# Neural-network predictions for possibly hypothetical materials (not first-principles results)

According to ML-DFT-HSE06, AlAtO (P4/nmm, tetragonal) has a predicted band gap of 2.32 eV. At the ML-DFT-r2SCAN level, a film of AlPb on a-HfSiO4 (remark: a learned potential made the glass) shows a unrelaxed work of separation of 0.47 J/m². At the ML-r2SCAN+rVV10 level, the Mn9P9Se5Sn (12-30) surface (P6_3/m, hexagonal) shows a surface energy of 0.77 J/m². At the ML-DFT-r2SCAN level, In3Rh4Zn (R-3m) shows a plasma frequency of 4.61 eV.